Surrogate-model predictions

[estimated r2SCAN+rVV10] R-3m Sb(0001) on P63/mmc SrCuAs(0001) (remark: this method failed a lab check: work of separation): work of separation = 0.78 J/m²
[estimated r2SCAN+rVV10] CdAs2O6(10-12) on top of MgWO4(010): work of separation = 0.98 J/m²
[estimated r2SCAN+rVV10] Ta3AlC2(0001) on top of PtSn2(111): work of separation = 2.7 J/m²
[estimated r2SCAN+rVV10] Ni3B(001) on top of SiO2(100) [P41212] (remark: this method failed a lab check: work of separation): work of separation = 2.47 J/m²
[estimated r2SCAN+rVV10] Nb3Au(100) on top of Nb3Ge(110): work of separation = 4.69 J/m²
[estimated r2SCAN+rVV10] Cmcm YGe(001) on Pnnm InS(010) (remark: this method failed a lab check: work of separation): work of separation = 1.54 J/m²
[estimated r2SCAN+rVV10] Hf(0001) on top of Yb(110): work of separation = 2.05 J/m²
[estimated r2SCAN+rVV10] Ni3P(110) on top of CeO2(110) (remark: this method failed a lab check: work of separation): work of separation = 1.2 J/m²
[estimated r2SCAN+rVV10] I4/mcm Mo5Si3(110) on Pm-3m LaPb3(110): work of separation = 2.32 J/m²
[estimated r2SCAN+rVV10] ScRh3(111) on top of Na2S(111) (remark: this method failed a lab check: work of separation): work of separation = 0.7 J/m²
[estimated r2SCAN+rVV10] TiSe(10-10) on top of Hf3AlN(010): work of separation = 2.41 J/m²
[estimated r2SCAN+rVV10] rhombohedral Ga2O3(10-11) on top of GaF3(01-12): work of separation = 1.16 J/m²